Estimates, from a fitted model

ML-estimated energy gap [electron volts]:
Bi9Cd3Rb3Sb2O21 2.70
BiAlY2O6 3.42
Ce2BrCO3 2.69
YbKCs2Br6 3.12
SnGa4Te7 1.23
Ba0.52Sr0.48Si2 1.19
CoC1.95Zr0.05S2N2 (C2/m, No. 12) 3.03
CsIAs2O6 3.26
Ga2BeS4 3.83
SrZrV2O8 2.91
La2.5Ca0.5Te4 1.04
Cs2Cd0.54Hg5.46Te7 0.94
CuAl3K2Se6 2.58
KRe0.99Os0.01O4 3.82
Bi2BrRhO4 1.58
BaSiHgSe4 2.71
CuYP2S6 2.42
SrSb0.25Bi1.75Te4 0.28
HgHfN2 1.99
FeIO4 (P42/mnm, No. 136) 2.18
AgScSrS3 2.31
La2CoTeO6 2.27
BeSb 0.67
Cs0.17HfSe1.4S0.6 1.32